Surrogate-model predictions

When Bi on Si's site next to interstitial H in 3C-SiC is calculated with estimated HSE06, the binding energy for E_F pinned at the conduction band's bottom is 0.75 eV.

When As occupying one In site with Ge on the In sublattice as its nearest neighbour in bixbyite In2O3 is calculated with ML-estimated HSE06, the charge-neutral pair binding energy is 0.17 eV.

We ran ML-predicted HSE06 on the Zn_Zr-Zn_Zr pair in monoclinic ZrO2 (P21/c) and found that its binding energy, neutral complex from neutral partners is 1.38 eV.

We ran ML-estimated HSE06 on Cl_O bound to a nearest-neighbour O vacancy, q = +3 in Y2O3 (bixbyite) and found that its rate-limiting migration barrier is 1.67 eV.

When the O monovacancy directly beside Al occupying one Hf site in HfZrO4 (Pc) (an ordered alloy) is calculated with ML-predicted HSE06, the binding energy (positive if they attract) (between neutral defects) is 3.54 eV.

When a Sr atom occupying a Hf site next to an extra, interstitial Cu atom in polar orthorhombic HfO2 is calculated with ML-HSE06 (remark: shallow levels aren't counted), the -1/-3 ionization level above the VBM is 5.14 eV.

We ran surrogate HSE06 on the N interstitial as a nearest neighbour of a single B atom replacing Al in sapphire (Al2O3) (remark: shallow levels aren't counted) and found that its thermodynamic +3/+2 level above the valence band is 0.81 eV.

When substitutional B on the Si site and a single Lu atom replacing Si side by side in zinc-blende SiGe (an ordered alloy) is calculated with estimated HSE06 (remark: shallow levels aren't counted), the +1/0 level, VBM-referenced is 0.02 eV.

We ran ML-HSE06 on substitutional Sb on the Si site as a nearest neighbour of an extra Fe atom between lattice sites in diamond cubic Si (Fd-3m) (remark: shallow levels aren't counted) and found that its location of ε(+2/+1) above the valence band edge is 0.34 eV.

We ran estimated HSE06 on Cl at a site normally held by O adjacent to substitutional Zn on the O site in wurtzite ZnO (remark: shallow levels aren't counted) and found that its position of the +5/+3 level above the VBM is 0.51 eV.

We ran ML-HSE06 on the N_O-O_i complex in monoclinic Ga2O3 and found that its equilibrium binding energy at mid-gap is 0.78 eV.

We ran ML-predicted HSE06 on interstitial oxygen beside potassium substituting for germanium in rutile GeO2 and found that its binding energy of the neutral pair is 1.88 eV.

When Ag on the Ge site paired with Ga on the Ge site in germanium is calculated with ML-predicted HSE06, the energy released by the reaction Ag_Ge(0) + Ga_Ge(-1) → Ag_Ge–Ga_Ge(-1) is 0.38 eV.

When the nearest-neighbour pair of one Sn atom in place of a host B atom and Be occupying one B site in cubic BN is calculated with ML-estimated HSE06, the binding energy associated with Be_B(-1) + Sn_B(+1) → Be_B–Sn_B(0) is 0.75 eV.

We ran ML-HSE06 on the V_W-Cu_i complex in 2H-WS2 (P63/mmc) (remark: shallow levels aren't counted) and found that its transition level above valence band (0/-1) is 0.32 eV.

When a complex of an extra, interstitial H atom and a Li_i interstitial in wurtzite AlN is calculated with ML-HSE06, the energy gain upon H_i(+1) + Li_i(+1) → H_i–Li_i(+2) is -0.31 eV.